Machine-learning estimates, not calculations

| formula | symmetry | system | functional | migration barrier [eV] |
|---|---|---|---|---|
| fluorite-type CaF$_2$ | Fm$\bar{3}$m, #225 | V$_{\mathrm{Ca}}$-mediated Ge$_{\mathrm{Ca}}$ diffusion, neutral charge state | ML-predicted hybrid DFT (HSE06) | 1.99 |